Machine-learning estimates for possibly hypothetical materials

Within ML-r2SCANh, BaAl₂SiTe₆ (space group P1) (remark: without LO-TO splitting) is found to have a maximum zone-center phonon frequency (no LO-TO splitting) of 394 cm-1.
Na₂NiSi₂S₆ (space group C2) was studied in ML-DFT-r2SCAN (remark: without LO-TO splitting), where its maximum zone-center phonon frequency (no LO-TO splitting) equals 567 cm-1.